## glassy Ge30Te51Se19
ML-r2SCAN+rVV10 results
remark: a learned potential made the glass
mass density: 5.09 g/cm3

## Ag5Pd2Pt3S20 [P2, #3]
ML-r2SCAN+rVV10 results
bulk modulus K: 56 GPa

## Ag2TlGaO4 [P21/c, #14]
ML-DD-RSH-CAM with spin-orbit coupling results
estimated E_gap: 1.64 eV

## Au(001) on a Li2O(110) substrate
ML-r2SCAN+rVV10 with HSE06 band edges results
barrier height ΦBn: 4.20 eV

## Ni3B6MoO15 [R3]
ML-r2SCAN+U results
estimated E_gap: 2.32 eV

## cubic PbTe(111)/B2 TlCl(110) interface
ML-r2SCAN+rVV10 with HSE06 band edges results
valence-band edge of PbTe above that of TlCl: 1.56 eV

## cubic RbF(100)/antiferroelectric PbZrO3(011) interface
ML-r2SCAN+rVV10 with HSE06 band edges results
valence-band edge of RbF above that of PbZrO3: -2.64 eV

## C2S(121) surface [Pnma, #62], from the bulk band edges
ML-DFT (r2SCAN) results
ionization potential: 5.97 eV

## interface of YInO3 with SrZrO3 (substrate: SrZrO3(001))
an ML model of a dielectric-dependent hybrid + SOC results
remark: this method failed a lab check
valence-band edge of YInO3 above that of SrZrO3: 0.65 eV

## glassy 91.3TiO2–5.4La2O3–3.3Nb2O5 (mol%)
ML-r2SCAN+rVV10 results
remark: a learned potential made the glass
mass density: 4.32 g/cm3

## CsNa2NbO4 [I-42m, #121]
ML-DFT (r2SCAN) results
shear modulus: 16.9 GPa

## Tl3S11 [Cm, #8]
ML-DFT (r2SCAN) results
clamped-ion permittivity ε∞ computed with the r2SCAN functional: 6.32